Estimates, from a fitted model

# ML-estimated energy gap [eV]
BaMn0.3Re0.7H9 (P6_3/mmc, #194): 2.99
Cs4Ti2AlAg5S10: 2.16
I-42m Zn0.95Mn0.05Ga2Se4: 2.34
Mg0.25Sr0.75Te: 3.04
EuFBiS2: 0.88
Ga3SbSe3: 1.34
Cu9Pd4Au4S12: 0.84
Sr3CaSTe3: 3.34
BaYAgS3: 2.61
Ba2Sb2Se3O2: 1.74
Cs2As3S5: 2.45
Ba0.94Ag0.06HgS2: 2.09
Bi2NTe7: 0.23
AsPtS3: 1.69
LiHoS3: 2.18
Cu3NbS3.74Se0.26: 2.52